ML estimates:

With ML-HSE06 with spin–orbit coupling, we obtain for Si/Si0.75Ge0.25 on Si0.03125Ge0.96875(001) (remark: this method failed a lab check) a hole barrier from Si into Si0.75Ge0.25 of -0.1 eV. Calculations on Mo2N on AlGaN2(000-1) with ML-r2SCAN with HSE06 band edges (remark: this method failed a lab check) yield a Schottky barrier height for electrons of 2.4 eV. With ML-r2SCAN meta-GGA, we obtain for Ba2GaO3 (Pc, #7) a low-frequency dielectric constant of 19. With ML-r2SCAN meta-GGA, we obtain for a neutral sulfur vacancy in V6S (C2/c, #15) (at the S-rich extreme) a defect formation enthalpy ΔHf of 4.2 eV. Calculations on the (10-1) face of K3H5P4O14 (C2/c, #15) with ML-r2SCAN+rVV10 yield an ionisation energy of 7.1 eV. Calculations on amorphous Si68B17Hf10Ta5 oxide with ML-r2SCAN meta-GGA (remark: a learned potential made the glass) yield a static dielectric constant of 4.8. Calculations on Cs2PtTeO6 (P-31c) with ML-r2SCAN meta-GGA yield an ε∞ of 3.6. Calculations on Lu2Si2O7 (P43212, #96) with ML-r2SCAN meta-GGA yield an elastic shear modulus of 83 GPa. Calculations on Bi16Pt7Au (Pm, #6) with ML-r2SCAN meta-GGA yield an electron-phonon resistivity at 300 K of 38 uOhm cm. Calculations on a largely disordered Ni3Zr gate electrode on ZrO2 with ML-r2SCAN meta-GGA (remark: a learned potential made the glass) yield an ideal work of separation with unrelaxed surfaces of 3.7 J m⁻². With ML-r2SCAN meta-GGA, we obtain for AlGaRh2O4 (Ima2, #46) a compression modulus of 195 GPa. With ML-r2SCAN+rVV10, we obtain for Li3FeS3 (P21/c, #14) a compression modulus of 36 GPa. With ML-r2SCAN meta-GGA, we obtain for an Os3Y gate electrode on HfO2 (remark: a learned potential made the glass; this method failed a lab check) an effective metal work function of 3.6 eV. Calculations on Cs2RbNbF8 (I-4m2) with ML-HSE06 hybrid DFT yield a predicted Eg of 6.2 eV. With ML-r2SCAN meta-GGA, we obtain for Rh5AgSn2 (Pbam) an ωp of 3.1 eV. Calculations on MgCoCu2 (P-3c1) with ML-r2SCAN meta-GGA yield an average linear thermal expansion coefficient at 300 K of 16 ×10⁻⁶ K⁻¹. With ML-r2SCAN with HSE06 band edges, we obtain for the selenium self-interstitial in MgRuSeS2 (Fm-3m, #225) (under the most favorable growth conditions for the defect) (remark: further charges may be stable) a formation energy (EF = Eg/2) of 2.7 eV. Calculations on a dilute Ni solute in Bi (R-3m, #166) with ML-r2SCAN+rVV10 yield a ΔH_sol (elemental solute reference) of 1.8 eV. With ML-r2SCAN meta-GGA, we obtain for the (301) surface of Sc12VFe4Ge4Au3O4 (I4/mmm) an adsorption energy E_ads of F at the r2SCAN level of -2.9 eV. Calculations on YPt2RhSi (P4/nmm, #129) with ML-r2SCAN meta-GGA yield an elastic shear modulus of 60 GPa. Calculations on AlAs0.6875Sb0.3125/Al0.9375Ga0.0625As0.6875Sb0.3125 on GaAs(001) with ML-HSE06 with spin–orbit coupling (remark: this method failed a lab check) yield a hole barrier from AlAs0.6875Sb0.3125 into Al0.9375Ga0.0625As0.6875Sb0.3125 of 0.0 eV. Calculations on the TaC(100)/1L-BiOI junction with ML-r2SCAN+rVV10 with HSE06 band edges (remark: this method failed a lab check) yield a Schottky barrier height for electrons of -0.6 eV. Calculations on RaPuN2 (R-3m, #166) with ML-HSE06 hybrid DFT yield a predicted Eg of 0.5 eV. Calculations on an Al(001) coating on Li3PO4(110) with ML-r2SCAN+rVV10 with HSE06 band edges yield a Schottky barrier height for electrons of 4.1 eV.